Estimates for ideal, clean interfaces

rhombohedral Ni3C(10-14)/monoclinic Pt5Se4(001) interface
functional: ML-predicted r2SCAN+rVV10
work of separation: 2.87 J/m²

α-Ga(111)/hexagonal Ti2InN(0001) interface
functional: ML-predicted r2SCAN+rVV10
work of separation: 3.79 J/m²

bcc K(110)/rhombohedral PdCoO2(01-12) interface
functional: ML-predicted r2SCAN+rVV10
work of separation: 1.23 J/m²

β-WP2(010)/enargite-type Cu3PSe4(010) interface
functional: ML-predicted r2SCAN+rVV10
remark: this method failed a lab check: work of separation
work of separation: 0.58 J/m²

tetragonal SrCu2O2(100)/γ-Bi2MoO6(120) interface
functional: ML-predicted r2SCAN+rVV10
work of separation: 1.27 J/m²

tetragonal Ti4O5(101)/α-Ga(100) interface
functional: ML-predicted r2SCAN+rVV10
work of separation: 2.64 J/m²

Pm-3m YbHg(110) on P-31m CaSb2O6(10-11)
functional: ML-predicted r2SCAN+rVV10
remark: this method failed a lab check: work of separation
work of separation: 3.09 J/m²

tetragonal Ti2N(111)/rhombohedral Pt3Te4(0001) interface
functional: ML-predicted r2SCAN+rVV10
work of separation: 2.23 J/m²

Fm-3m Cs2GeF6(110) on Fm-3m PbSe(110)
functional: ML-predicted r2SCAN+rVV10
work of separation: 0.34 J/m²

C2/m Ni3Sn4(20-1) on C2 Ni5Ge3(100)
functional: ML-predicted r2SCAN+rVV10
work of separation: 2.76 J/m²

anti-ThCr2Si2-type Gd2BiO2(101)/AlB2-type ThNi2(0001) interface
functional: ML-predicted r2SCAN+rVV10
work of separation: 1.93 J/m²

antiperovskite Ti3AlN(100)/cubic PbS(100) interface
functional: ML-predicted r2SCAN+rVV10
remark: this method failed a lab check: work of separation
work of separation: 2.05 J/m²

P-421c Pd4Se(001) on Fm-3m K2O(111)
functional: ML-predicted r2SCAN+rVV10
remark: this method failed a lab check: work of separation
work of separation: 1.17 J/m²

Cmcm YGe(001) on P6/mmm BaAg5(11-21)
functional: ML-predicted r2SCAN+rVV10
work of separation: 1.58 J/m²

orthorhombic Pd3S(001)/half-Heusler ThNiSn(110) interface
functional: ML-predicted r2SCAN+rVV10
remark: this method failed a lab check: work of separation
work of separation: 3.14 J/m²

Sn(100) on top of MnP-type NiSi(011)
functional: ML-predicted r2SCAN+rVV10
remark: this method has passed no lab check, and failed one on pairs that react
work of separation: 1.79 J/m²

Pm-3m BaMoO3(111) on C2/m NbSb2(10-1)
functional: ML-predicted r2SCAN+rVV10
work of separation: 2.44 J/m²

Pnma Mg2SiO4(100) on Pmn21 AgCu2PS4(110)
functional: ML-predicted r2SCAN+rVV10
work of separation: 0.52 J/m²

tetragonal AuI(001)/tetragonal BaO2(001) interface
functional: ML-predicted r2SCAN+rVV10
work of separation: 0.29 J/m²

cubic HfW2(111)/orthorhombic CoB(001) interface
functional: ML-predicted r2SCAN+rVV10
work of separation: 6.05 J/m²

Pm-3m VTc(110) on Fm-3m SnF3(110)
functional: ML-predicted r2SCAN+rVV10
remark: this method failed a lab check: work of separation
work of separation: 2.13 J/m²

Fm-3m TiC(100) on Cmcm BaPd(111)
functional: ML-predicted r2SCAN+rVV10
work of separation: 1.53 J/m²

hexagonal AlN(10-10)/rock-salt TmN(100) interface
functional: ML-predicted r2SCAN+rVV10
work of separation: 1.67 J/m²

Sr(111) on Ni2Si(100) (Co2Si structure)
functional: ML-predicted r2SCAN+rVV10
remark: this method has passed no lab check, and failed one on pairs that react
work of separation: 2.5 J/m²

Ag(111) on top of Co-terminated FeSi-type CoSi(111)
functional: ML-predicted r2SCAN+rVV10
remark: this method has passed no lab check, and failed one on pairs that react
work of separation: 2.14 J/m²

cubic YB6(110)/hexagonal Pt2Si3(10-10) interface
functional: ML-predicted r2SCAN+rVV10
work of separation: 2.24 J/m²

cubic YZn(100)/cubic ScSe(100) interface
functional: ML-predicted r2SCAN+rVV10
work of separation: 1.56 J/m²

cubic MgPd(100)/TiSi2(001) [Fddd] interface
functional: ML-predicted r2SCAN+rVV10
work of separation: 3.25 J/m²

P-6m2 InSe(0001) on P-3m1 AgScSe2(0001)
functional: ML-predicted r2SCAN+rVV10
work of separation: 0.6 J/m²

rhombohedral Bi(01-12)/trigonal La2O2S(0001) interface
functional: ML-predicted r2SCAN+rVV10
remark: this method failed a lab check: work of separation
work of separation: 0.36 J/m²

tetragonal CuMnAs(100)/tetragonal Nb21S8(110) interface
functional: ML-predicted r2SCAN+rVV10
work of separation: 2.9 J/m²

Pt(001) on CoSi2(111) (fluorite structure)
functional: ML-predicted r2SCAN+rVV10
remark: this method has passed no lab check, and failed one on pairs that react
work of separation: 4.58 J/m²